Machine-learning estimates, not calculations

formula & functional & remark & work of separation [J/m²] \\
\hline
cubic TaN(100)/Cr3C2(001) interface & estimated r²SCAN+rVV10 & - & 3.64 \\
P42/mnm TaO2(100) on I41/amd LuPO4(110) & estimated r²SCAN+rVV10 & this method failed a lab check: work of separation & 2.09 \\
NbC(100)/TaAs(101) interface & estimated r²SCAN+rVV10 & - & 1.77 \\
Cu(110)/SnS(100) interface & estimated r²SCAN+rVV10 & this method failed a lab check: work of separation & 1.22 \\